Approximate values from a learned model for possibly hypothetical materials (not simulated directly).

1. SrAl2Sb2(100) surface (Pnma, no. 62), from the bulk band edges: ML-hybrid DFT (HSE06) IP 3.78 eV
2. TlSmO2Te (I-42m, no. 121): ML-DFT (r2SCAN) hole eff. mass 0.57 m₀